Estimates, from a fitted model

Columns: ML-estimated Debye characteristic temperature [kelvin]; ML-estimated highest phonon frequency [cm⁻¹]; ML-estimated melting point [K]
Sr3ZnAs2O9 | 381, 881, 1648
Nd2Fe13.67Cr3.33 | 353, 334, 1455
PbMoSe2 | 167, 261, 1276
NdMgIn4 (F-43m, no. 216) | 216, 205, 1037
Li12Sb4Se13 | 209, 348, 877
Er4.3RhCu0.7 | 167, 174, 1163
Zn0.97Fe0.03 | 331, 214, 763
BeRh2Ge | 418, 422, 1790
Nb1.1Mn1.9 | 410, 318, 1755
RbLa3GeO7 | 356, 780, 2021
CaPd2B2 | 322, 755, 1556
AlNiH2 | 581, 1235, 1068
BiFeZr | 260, 234, 1507
Kr0.9Cs0.1 | 72.2, 147, 157
CaGaAgTe3 | 175, 213, 1053
Ga3Bi14 | 108, 129, 462
P6Rh | 536, 520, 1299
Rb2Ge3Se4 | 163, 267, 831
Li0.88Nb3N3.74O0.26 | 519, 701, 2373
La2Mg3MnO8 | 526, 688, 1970
BaMg3Sn2 | 273, 228, 1242
K5TbMnBr10 | 156, 209, 823
Mn2.2Nb0.8 | 409, 298, 1664
W6Mo6C | 396, 440, 2712
ErFe4As12 (Im-3, no. 204) | 414, 329, 1359
RbTi2Te | 196, 275, 1504
Ce3Zn3BMo3 | 253, 503, 1307
ZrTeSe4 | 175, 280, 1091
Lu5Al3 | 236, 281, 1463
ZnSm2NiO5 | 397, 700, 1995
NbRuGe | 333, 300, 1910
Ba2CaAl2P4 | 329, 430, 1747